Estimates for ideal, clean interfaces

crystal; functional; remark; work of separation [J/m²]
Ba(110) in contact with NiGe(210); ML-predicted r2SCAN+rVV10; this method has passed no lab check, and failed one on pairs that react; 2.2
Pnna GeAsSe(001) on an I4/mmm Rb2CaH4(001) substrate; ML-predicted r2SCAN+rVV10; -; 0.2
P42/mmc PtS(110) on Pmn21 Cu2ZnSiS4(010); ML-predicted r2SCAN+rVV10; -; 0.7
P6_3/mmc Ho(0001) on a P6/mmm FeSn(0001) substrate; ML-predicted r2SCAN+rVV10; -; 3.2
Im-3m Nb(110) on a Fm-3m Li2Te(111) substrate; ML-predicted r2SCAN+rVV10; this method failed a lab check: work of separation; 0.9
Pm-3m NbRh3(110) on a C2/c NdB3O6(10-1) substrate; ML-predicted r2SCAN+rVV10; this method failed a lab check: work of separation; 1.3
P-42_1m BaSe3(101) on a P-3m1 SrMg2As2(0001) substrate; ML-predicted r2SCAN+rVV10; -; 0.6
Pm-3m SrTl(110) on an Im-3m Ta(111) substrate; ML-predicted r2SCAN+rVV10; -; 2.1
I4/mcm Hf2Si(101) on P63/mmc Ta2GaC(0001); ML-predicted r2SCAN+rVV10; -; 4.1
P21/m MoTe2(001) on P4/mmm TiAlN2(110) [rock salt (100)]; ML-predicted r2SCAN+rVV10; -; 0.8
Ni(001) on RuB2(210) (ruthenium diboride structure); ML-predicted r2SCAN+rVV10; this method has passed no lab check, and failed one on pairs that react; 4.1
Fdd2 Y3Ge5(001) on a Pm-3m LaPd3(100) substrate; ML-predicted r2SCAN+rVV10; -; 3.8
P6/mmm NbAu2(11-20) on Pnma Sb2Se3(101); ML-predicted r2SCAN+rVV10; this method failed a lab check: work of separation; 1.7
P4/nmm SrTiN2(001) on a P6_3/mmc WS2(0001) substrate; ML-predicted r2SCAN+rVV10; -; 0.7
P-3m1 Sb2Te(0001) on a P-3m1 Li2CeN2(0001) substrate; ML-predicted r2SCAN+rVV10; this method failed a lab check: work of separation; 0.5
I4/mmm Pa(110) on a P4_2/nmc ZrO2(001) substrate; ML-predicted r2SCAN+rVV10; this method failed a lab check: work of separation; 2.4